At the ML-HSE level, AuCaSeCl(110) [Cmme, #67] (from the bulk band edges) shows a VBM depth below vacuum of 5.57 eV.
At the ML-HSE level, MgSrAsF(112) [P4/nmm, #129] (from the bulk band edges) shows a VBM depth below vacuum of 4.38 eV.
According to ML-r²SCAN, Li2SiS3(110) [Cmc21, #36] (from the bulk band edges) has a VBM depth below vacuum of 6.36 eV.
At the ML-HSE level, the (111) surface of Ca2NiS4 [Pbam] (from the bulk band edges) shows a VBM depth below vacuum of 5.16 eV.
According to ML-r²SCAN, ZrSnO3(010) [Amm2, #38] (from the bulk band edges) has a VBM depth below vacuum of 5.15 eV.
At the ML-r2SCAN+U level, the (001) surface of NaFeTi3O8 [Cm] (from the bulk band edges) shows a VBM depth below vacuum of 5.98 eV.
At the ML-HSE level, CrB2O6(10-1) [P21, #4] (from the bulk band edges) shows a VBM depth below vacuum of 9.62 eV.
At the ML-r²SCAN level, IrRbO4(11-1) [C2/c, #15] (from the bulk band edges) shows a VBM depth below vacuum of 5.73 eV.
At the ML-r²SCAN level, WZnO4(111) [C2, #5] (from the bulk band edges) shows a VBM depth below vacuum of 7.89 eV.
According to ML-HSE, the (100) surface of Sr2PtO4 [Pbam] (from the bulk band edges) has a VBM depth below vacuum of 4.88 eV.
At the ML-r2SCAN+rVV10 level, ZnCu2SiS4(001) [P-421m, #113] (from the bulk band edges) shows a VBM depth below vacuum of 4.80 eV.
According to ML-r²SCAN, LiCs2PO4(110) [F-43m, #216] (from the bulk band edges) has a VBM depth below vacuum of 4.60 eV.